Calculated results with some random noise added

[approximate HSE06 hybrid DFT] 4H-SiC (P63mc), Be on Si's site next to Ti on Si's site: pair binding energy ((Be_{Si}-Ti_{Si})′ from Be_{Si}′ + Ti_{Si}^{×}, positive = bound) = 0 eV
[approximate HSE06 hybrid DFT] cubic Y2O3, N replacing O complexed with Ge replacing Y (remark: some electrons of Ge_Y–N_O(-3) may be the host's own): (3-/2-) level's depth below the conduction band minimum = -0.03 eV
[approximate r2SCAN meta-GGA] TiO2 (I41/amd), Li migration by the interstitial mechanism, anatase, charge +1: three-dimensional migration energy = 0.74 eV
[approximate HSE06 hybrid DFT] monoclinic ZrO2 (#14), Mg replacing Zr complexed with Al replacing Zr (remark: the host may rearrange around Al_Zr–Mg_Zr(+1); the host may rearrange around Al_Zr–Mg_Zr(0)): (0/+) level relative to the valence band maximum = 0.43 eV
[approximate HSE06 hybrid DFT] gallium nitride GaN, F interstitial defect complexed with Ca replacing Ga (remark: Ca_Ga–F_i(+1) can rearrange into a lower defect; Ca_Ga–F_i can rearrange into a lower defect; F_i can rearrange into a lower defect): pair binding energy ((Ca_{Ga}-F_{i})^{•} from Ca_{Ga}^{×} + F_{i}^{•}, positive = bound) = 0.76 eV
[approximate HSE06 hybrid DFT] monoclinic HfO2 (P21/c), Si on Hf's site next to Ti on Hf's site (remark: some electrons of Si_Hf–Ti_Hf(-3) may be the host's own): (3-/2-) level's depth below the conduction band minimum = 0.02 eV
[approximate HSE06 hybrid DFT] beta-Si3N4 (P63/m), B on Si's site next to Hf on Si's site: pair binding energy ((B_{Si}-Hf_{Si})′ from B_{Si}′ + Hf_{Si}^{×}, positive = bound) = 0.64 eV
[approximate r2SCAN meta-GGA] zinc-blende BN (#216), P hopping between interstitial positions, -1 charge state (remark: The r2SCAN search in the smaller supercell gave a path whose top lies 0.3 eV above this path's highest saddle in that same cell): three-dimensional migration energy = 5.08 eV
[approximate HSE06 hybrid DFT] A-La2O3, Hf replacing La complexed with F replacing O: pair binding energy ((F_{O}-Hf_{La})′′ from F_{O}′ + Hf_{La}′, positive = bound) = 0.17 eV
[approximate HSE06 hybrid DFT] rutile GeO2 (#136), Ga replacing Ge complexed with Al replacing Ge: pair binding energy ((Al_{Ge}-Ga_{Ge})′′ from Al_{Ge}′ + Ga_{Ge}′, positive = bound) = -0.44 eV
[approximate HSE06 hybrid DFT] α-quartz SiO2, vacancy on the Si sublattice complexed with C replacing Si (remark: C_Si–v_Si(0) may not be converged; C_Si–v_Si can rearrange into a lower defect): pair binding energy (p-type limit, E_F = E_v, positive = bound) = 0.1 eV
[approximate HSE06 hybrid DFT] Ge, monovacancy: (-/0) level relative to the valence band maximum = 0.29 eV
[approximate HSE06 hybrid DFT] HfZrO4 (Pc), C on O's site next to Y on Zr's site, an ordered alloy: pair binding energy ((C_{O}-Y_{Zr})′′′ from C_{O}′′ + Y_{Zr}′, positive = bound) = -0.58 eV
[approximate HSE06 hybrid DFT] bixbyite In2O3 (Ia-3), F on O's site next to N on O's site: pair binding energy ((F_{O}-N_{O})^{••••} from F_{O}^{•} + N_{O}^{•••}, positive = bound) = -1.11 eV
[approximate HSE06 hybrid DFT] magnesium oxide MgO, Ti replacing Mg complexed with Al replacing Mg: (2+/3+) level relative to the valence band maximum = 2.61 eV
[approximate HSE06 hybrid DFT] CuAu-I ordered In0.5Ga0.5As (#115), vacancy on the Ga sublattice complexed with Te replacing As, an ordered alloy (remark: v_Ga can rearrange into a lower defect): pair binding energy ((Te_{As}-V_{Ga})′′ from Te_{As}^{•} + V_{Ga}′′′, positive = bound) = 1.02 eV
[approximate HSE06 hybrid DFT] wurtzite AlN (P63mc), Be on Al's site next to C on N's site (remark: Be_Al–C_N(+4) may not be converged; C_N(+4) may not be converged): pair binding energy ((Be_{Al}-C_{N})^{••••} from Be_{Al}^{×} + C_{N}^{••••}, positive = bound) = 3.22 eV
[approximate HSE06 hybrid DFT] 2H-MoS2 (P63/mmc), F on S's site next to interstitial H: pair binding energy (E_F = E_v + E_g/2, positive = bound) = 0.67 eV
[approximate HSE06 hybrid DFT] diamond cubic Si (Fd-3m), vacancy of Si next to a vacancy of Si: pair binding energy (E_F = E_v + E_g/2, positive = bound) = 2.39 eV
[approximate HSE06 hybrid DFT] antiferrodistortive SrTiO3, Nb replacing Ti complexed with F replacing O (remark: sensitive to the host's soft mode; the perfect host can distort, which the reference lacks): pair binding energy ((F_{O}-Nb_{Ti})^{••} from F_{O}^{•} + Nb_{Ti}^{•}, positive = bound) = -1.05 eV
[approximate HSE06 hybrid DFT] rhombohedral YOF (#166), Br hopping between interstitial positions, -1 charge state (remark: In r2SCAN a form with the displaced host atom further from the guest, or the host further rearranged, lies up to 0.3 eV below the lowest compact form): migration energy in the (0 0 1) plane = 1.05 eV
[approximate HSE06 hybrid DFT] cubic BAs, H interstitial defect complexed with a H interstitial defect: pair binding energy (neutral pair from neutral constituents, positive = bound) = 2.52 eV
[approximate HSE06 hybrid DFT] β-Ga2O3 (#12), Ge replacing Ga complexed with C replacing O (remark: C_O–Ge_Ga(+5) may not be converged; the host may rearrange around C_O–Ge_Ga(+5)): pair binding energy ((C_{O}-Ge_{Ga})^{•••••} from C_{O}^{••••} + Ge_{Ga}^{•}, positive = bound) = -1.69 eV
[approximate HSE06 hybrid DFT] C (Fd-3m), O on C's site next to S on C's site (remark: O_C–S_C(0) has rearranged away from the named sites): pair binding energy (E_F = E_v + E_g/2, positive = bound) = 4.97 eV
[approximate HSE06 hybrid DFT] gallium arsenide GaAs, vacancy on the As sublattice complexed with Te replacing As (remark: Te_As–v_As can rearrange into a lower defect; v_As can rearrange into a lower defect): pair binding energy ((Te_{As}-V_{As})^{••} from Te_{As}^{•} + V_{As}^{•}, positive = bound) = 0.13 eV
[approximate HSE06 hybrid DFT] zinc-blende CdTe (F-43m), vacancy of Cd next to interstitial H: pair binding energy ((V_{Cd}-H_{i})′ from V_{Cd}′′ + H_{i}^{•}, positive = bound) = 1.18 eV
[approximate r2SCAN meta-GGA] WC-type TaN (#187), F hopping between interstitial positions (remark: In r2SCAN a form with the displaced host atom further from the guest, or the host further rearranged, lies up to 1.2 eV below the lowest compact form): migration barrier height along [0 0 1] = 3.91 eV
[approximate HSE06 hybrid DFT] zinc-blende ZnS (#216), Cl hopping between interstitial positions, +1 charge state: three-dimensional migration energy = 1 eV
[approximate HSE06 hybrid DFT] HfSiO4 (I41/amd), Al on Si's site next to Si on Hf's site (remark: Al_Si–Si_Hf can rearrange into a lower defect): pair binding energy ((Al_{Si}-Si_{Hf})′ from Al_{Si}′ + Si_{Hf}^{×}, positive = bound) = -0.07 eV
[approximate r2SCAN meta-GGA] ZrSiO4 (I41/amd), C migration by the interstitial mechanism, zircon-type, charge -2: migration barrier height along [1 0 0] = 1.29 eV
[approximate r2SCAN meta-GGA] AlAs (F-43m), La migration by the vacancy mechanism, zinc-blende, on Al's site, paired with a vacancy of Al, charge -3: three-dimensional migration energy = 2.88 eV
[approximate HSE06 hybrid DFT] α-CaF2, O replacing F complexed with La replacing Ca: pair binding energy ((La_{Ca}-O_{F})^{•} from La_{Ca}^{•} + O_{F}^{×}, positive = bound) = -0.24 eV